Estimates, from a fitted model

ML-estimated band gap [eV]:
K₁₃ErHg₂Te₁₀ is 1.9
Si₀.₇₅Ge₀.₂₅C is 2.9
La₁.₃₇Ti₀.₆₃N₀.₆₆O₂.₂₈ is 2.3
BaAl2Si2Se8 is 3.1
CuSi0.02AgHgGe0.98Se4 (I-4) is 0.78
KGdZn₀.₃Hg₀.₇S₃ is 3.0
Hf₀.₉₂Ge₀.₀₈Se₂ is 1.1
Cs2La2Cd2GeSe7 is 2.3
BaSr₃Sb₁.₈As₀.₂O is 1.2
Li₃TaSe₄ is 3.0
Sr₁₄Ir₂Cl₈O₁₁ is 2.3
AgInS₀.₁₁Se₁.₈₉ is 1.3
Ba₂IN is 1.9
Ho₂Hf₀.₅Sn₀.₅S₅ is 1.8
CsV₄Ag₁₁S₁₆ is 1.4
Ag5AsS4Cl2 is 2.1
Ce1.94Nd0.06Te4O11 (C2/c) is 3.0
Eu6Al4B14Se33 is 2.2
Li₀.₃₅Na₀.₁₅GeBa₁.₇₅Te₄ is 1.0
Fe₁.₈Ga₀.₂O₃ is 2.3
Ba₃Nd₂(AsS₄)₄ is 2.5
LiTeF₅ is 5.9
Sc₂Ba₀.₉₅Sr₀.₀₅O₄ is 5.2
CsO₆ScW₂ is 1.1